# Predictions of a model fitted to DFT

ML-r²SCAN+rVV10 predicts that a R-3c Ni3C(01-12)/Cmme Pb2OClF(010) stack (remark: this method failed a lab check) has a work of separation W_sep of 1.1 J m-2. ML-r²SCAN+rVV10 gives LaPtBi2 (P4/nmm) a bare plasma frequency ω_pl of 4.2 eV.